Estimated by a model fitted to DFT

HfO2, W(i) in charge state +4, polar orthorhombic / surrogate r2SCAN / migration barrier: 2.55 eV